Output of a DFT surrogate (not simulated directly).

ML-HSE run on ErMoF6 (No. 225), (111)-oriented surface, from the bulk band edges (remark: 4f levels left out) finished: ionization potential = 7.39 eV
ML-r²SCAN run on Cs2CeCl4F2 (C2/m), (110) surface, from the bulk band edges finished: ionization potential = 6.91 eV